| Formula | Space group | System | Theory | Remark | Result |
|---|---|---|---|---|---|
| triclinic Ca2B10O17 | P-1, #2 | neutral V_B defect, μ_B at the B-rich limit | ML-DFT (r2SCAN) | - | E_f 9.2 eV |
| amorphous Hf77Mo13Ge10 oxide | - | - | ML-DFT (r2SCAN) | a learned potential made the glass | static relative permittivity εr 17 |
| amorphous Te53Co38Al9 oxide | - | - | ML-r2SCAN+rVV10 | a learned potential made the glass | Young's modulus (Y) 56 GPa |
| amorphous Co78Ni12Si10 | - | - | ML-DFT (r2SCAN) | a learned potential made the glass | ΔE_form 0.0 eV per atom |
| cubic KSbF6(100) | Fm-3m, #225 | - | ML-DFT (r2SCAN) | - | ionization energy 10.0 eV |
| tetragonal Fe10YGe2 | I4/mmm, #139 | - | ML-DFT (r2SCAN) | - | bare plasma frequency ωpl 3.3 eV |
| monoclinic Ti3MgLa2Sr2O12 | P21/c, #14 | - | ML-DFT (r2SCAN) | - | me* 0.9 m₀ |
| tetragonal HgAuPd2 | P4/mmm, #123 | - | ML-DFT-PBEsol | - | formation enthalpy -0.2 eV per atom |
| amorphous TiOxNy (N/(N+O) = 0.19) | - | - | ML-DFT (r2SCAN) | a learned potential made the glass | static relative permittivity εr 35 |
| amorphous Pb0.71Ta0.29O1.435 | - | - | ML-r2SCAN with HSE06's shift | a learned potential made the glass; this method failed a lab check | estimated Tauc optical gap 3.3 eV |
| NaTaxNb1−xO3 (x = 0.5)/Ba0.5Pb0.5Hf0.25Ti0.75O3, (001) orientation, at the in-plane lattice constant of KTaO3 | - | - | an ML model of a dielectric-dependent hybrid + spin-orbit coupling | this method failed a lab check | VBM of the first layer relative to the second layer -0.7 eV |
| β-Al0.25In0.5Ga1.25O3/β-AlInxGa1−xO3 (x = 0.25), (010) orientation, at the in-plane lattice constant of β-Al0.75In0.5Ga0.75O3 | - | - | an ML model of a dielectric-dependent hybrid + spin-orbit coupling | this method failed a lab check | VBM of the first layer relative to the second layer 0.2 eV |